Machine-learning estimates, not calculations

{"compound": "interface between indium(101) and Si-terminated W5Si3-structured pentamolybdenum trisilicide (110)", "method": "surrogate r2SCAN+rVV10", "remark": "this method has passed no lab check, and failed one on pairs that react", "work of separation [J m⁻²]": 1.47}
{"compound": "FeAl6(001) [Cmcm]/magnesium fluoride (110) [P42/mnm]", "method": "surrogate r2SCAN+rVV10", "remark": "this method failed a lab check: work of separation", "work of separation [J m⁻²]": 0.76}
{"compound": "Pm-3m YPd3(111) on P-3m1 TiS2(0001)", "method": "surrogate r2SCAN+rVV10", "remark": "this method failed a lab check: work of separation", "work of separation [J m⁻²]": 2.01}
{"compound": "beryllium sulfide (110) [F-43m]/aluminum titanate (010) [Cmcm]", "method": "surrogate r2SCAN+rVV10", "work of separation [J m⁻²]": 0.59}